Learned estimates of DFT results for known or invented materials:

We ran ML-r²SCAN on Zn₃AgTe₂ (Cmmm) and found that its permittivity at 633 nm (ε2) is 11.3. We ran ML-r²SCAN+rVV10 shifted to the HSE06 gap on TlRe₄Ag₃O₈F₁₆ (P-42₁m) and found that its refractive index at 589 nm (along c) is 1.82. When F-43m AlP(110) on F-43m CdS(110) is calculated with ML-r²SCAN+rVV10 with HSE06 band edges, the conduction offset (film less substrate) is 0.78 eV. We ran ML-r²SCAN on V₁₂ReOs₃ (P2/m) and found that its volume is 13.3 Å³/atom. When BeFe(SCN)4 (I-4) is calculated with ML-r²SCAN, the log moment slope with log volume is 0.00. We ran ML-r²SCAN+rVV10 on Ta₂PdSe₇ (C2/m) and found that its states at the Fermi level is 0.110 per eV per atom. We ran ML-r²SCAN+rVV10 on a GeS(100)/Y₂MoO₆(010) junction, fit 2 and found that its interface dipole is -0.22 eV. When C₆H₄CaN₂O₅(100) (P2₁/c) (from the bulk band edges) is calculated with ML-r²SCAN, the electron affinity is 3.05 eV. When Rb₁₀Sr₆La₂Te₄O₁₉ (P31m) is calculated with ML-r²SCAN, the mean sound speed is 2.48 km/s. We ran ML-r²SCAN with HSE06 band edges on TiAl2 on AlGaN2(10-10) (remark: this method failed a lab check) and found that its hole barrier is 2.76 eV. We ran ML-r²SCAN+rVV10 on Fr₂SrZnCl₆ (P-3m1) and found that its net magnetic moment is 0.000 μB/atom. We ran ML-r²SCAN+U on VNbF₅ (C2/c) and found that its gap slope with pressure is -1 meV/GPa.